ML-r2SCAN+rVV10 with HSE06 band edges gives the cubic Cs2TeCl6(110)/hexagonal Si3N4(10-10) heterojunction a valence band lineup (Cs2TeCl6 measured from Si3N4) of -0.64 eV.

ML-r2SCAN+rVV10 with HSE06 band edges gives Fm-3m NaF(100) on P-3m1 BaMg2Sb2(10-11) a valence band lineup (NaF measured from BaMg2Sb2) of -6.08 eV.

ML-r2SCAN+rVV10 with HSE06 band edges gives the cubic GaAs(100)/tetragonal MgF2(110) heterojunction a valence band lineup (GaAs measured from MgF2) of 6.69 eV.

ML-r2SCAN+rVV10 with HSE06 band edges predicts that the cubic Bi2Sn2O7(110)/pyrochlore Gd2Ti2O7(110) heterojunction (remark: 4f levels left out) has a valence band lineup (Bi2Sn2O7 measured from Gd2Ti2O7) of 0.58 eV.

ML-r2SCAN+rVV10 with HSE06 band edges gives the tetragonal K2MgH4(001)/chalcopyrite CaGeN2(001) heterojunction a valence band lineup (K2MgH4 measured from CaGeN2) of -1.00 eV.

ML-r2SCAN+rVV10 with HSE06 band edges predicts that Fd-3m C(111) on Fm-3m Li2O(111), fit 2 has a valence band lineup (C measured from Li2O) of -0.35 eV.

ML-r2SCAN+rVV10 with HSE06 band edges gives P3121 BeF2(10-11) on I-4 Cu2ZnSnSe4(100) a valence band lineup (BeF2 measured from Cu2ZnSnSe4) of -6.38 eV.

ML-r2SCAN+rVV10 with HSE06 band edges predicts that the cubic AgBr(111)/α-Mg3Sb2(10-11) heterojunction has a valence band lineup (AgBr measured from Mg3Sb2) of -1.47 eV.

ML-r2SCAN+rVV10 with HSE06 band edges predicts that the cubic LiBr(110)/trigonal SnSe2(0001) heterojunction has a valence band lineup (LiBr measured from SnSe2) of -0.77 eV.

ML-r2SCAN+rVV10 with HSE06 band edges predicts that the cubic KNiF3(100)/hexagonal ZnO(11-20) heterojunction has a valence band lineup (KNiF3 measured from ZnO) of -1.34 eV.

ML-r2SCAN+rVV10 with HSE06 band edges gives Pnma GeSe(100) on P42/mnm MgTa2O6(100) a valence band lineup (GeSe measured from MgTa2O6) of 3.88 eV.

ML-r2SCAN+rVV10 with HSE06 band edges predicts that the cubic SrS(100)/orthorhombic MoO3(100) heterojunction has a valence band lineup (SrS measured from MoO3) of 2.62 eV.

ML-r2SCAN+rVV10 with HSE06 band edges gives the trigonal AlPO4(10-10)/orthorhombic Au2O3(010) heterojunction, lattice match 2 a valence band lineup (AlPO4 measured from Au2O3) of -2.89 eV.

ML-r2SCAN+rVV10 with HSE06 band edges gives the cubic NaBr(100)/tetragonal InGaAs2(100) [zincblende (110)] heterojunction a valence band lineup (NaBr measured from InGaAs2) of -2.61 eV.

ML-r2SCAN+rVV10 with HSE06 band edges predicts that the rhombohedral Al2O3(01-12)/rock-salt NiO(100) heterojunction has a valence band lineup (Al2O3 measured from NiO) of -1.30 eV.

ML-r2SCAN+rVV10 with HSE06 band edges predicts that P-3m1 CaCd2P2(10-11) on I-42m Cu2ZnGeSe4(001) has a valence band lineup (CaCd2P2 measured from Cu2ZnGeSe4) of 0.36 eV.

ML-r2SCAN+rVV10 with HSE06 band edges predicts that the SiC(110) [F-43m]/defect chalcopyrite ZnAl2Te4(100) heterojunction has a valence band lineup (SiC measured from ZnAl2Te4) of -0.81 eV.

ML-r2SCAN+rVV10 with HSE06 band edges predicts that the tetragonal Ba3In2O6(001)/hexagonal WSe2(0001) heterojunction has a valence band lineup (Ba3In2O6 measured from WSe2) of -0.30 eV.

ML-r2SCAN+rVV10 with HSE06 band edges predicts that the zinc-blende ZnTe(100)/tetragonal Ba2SnO4(001) heterojunction has a valence band lineup (ZnTe measured from Ba2SnO4) of 2.38 eV.

ML-r2SCAN+rVV10 with HSE06 band edges predicts that I4/mmm Bi2O2Se(112) on Cmcm KCuO2(010) has a valence band lineup (Bi2O2Se measured from KCuO2) of 1.47 eV.

ML-r2SCAN+rVV10 with HSE06 band edges gives the trigonal La2O3(0001)/rhombohedral SbI3(0001) heterojunction a valence band lineup (La2O3 measured from SbI3) of 0.01 eV.

ML-r2SCAN+rVV10 with HSE06 band edges gives the hexagonal Sr3GaN3(0001)/tetragonal GeO2(100) heterojunction a valence band lineup (Sr3GaN3 measured from GeO2) of 2.93 eV.

ML-r2SCAN+rVV10 with HSE06 band edges predicts that P2/c GdTaO4(11-1) on Fd-3m C(100) (remark: 4f levels left out) has a valence band lineup (GdTaO4 measured from C) of -2.87 eV.

ML-r2SCAN+rVV10 with HSE06 band edges gives the layered antiperovskite Na4OI2(001)/tetragonal ZnGeAs2(100) heterojunction a valence band lineup (Na4OI2 measured from ZnGeAs2) of -0.78 eV.

ML-r2SCAN+rVV10 with HSE06 band edges predicts that the cubic SrTiO3(110)/cubic RbAu(110) heterojunction has a valence band lineup (SrTiO3 measured from RbAu) of -2.75 eV.

ML-r2SCAN+rVV10 with HSE06 band edges gives the monoclinic V2O5(001)/tetragonal ZnF2(100) heterojunction a valence band lineup (V2O5 measured from ZnF2) of 0.09 eV.

ML-r2SCAN+rVV10 with HSE06 band edges predicts that the trigonal SnS2(0001)/pyrochlore Gd2Sn2O7(110) heterojunction (remark: 4f levels left out) has a valence band lineup (SnS2 measured from Gd2Sn2O7) of -0.35 eV.

ML-r2SCAN+rVV10 with HSE06 band edges gives the rhombohedral Bi2GeTe4(0001)/monoclinic BiVO4(11-1) heterojunction a valence band lineup (Bi2GeTe4 measured from BiVO4) of 1.31 eV.

ML-r2SCAN+rVV10 with HSE06 band edges gives the cubic CdS(100)/tetragonal Hg2GeSe4(001) heterojunction a valence band lineup (CdS measured from Hg2GeSe4) of 0.00 eV.

ML-r2SCAN+rVV10 with HSE06 band edges predicts that the cubic CuCl(110)/rhombohedral MnTiO3(10-14) heterojunction has a valence band lineup (CuCl measured from MnTiO3) of 1.06 eV.

ML-r2SCAN+rVV10 with HSE06 band edges predicts that the cubic PbTe(100)/tetragonal SrWO4(001) heterojunction has a valence band lineup (PbTe measured from SrWO4) of 3.75 eV.

ML-r2SCAN+rVV10 with HSE06 band edges predicts that the hexagonal InN(11-20)/orthorhombic Rh2S3(001) heterojunction has a valence band lineup (InN measured from Rh2S3) of -0.68 eV.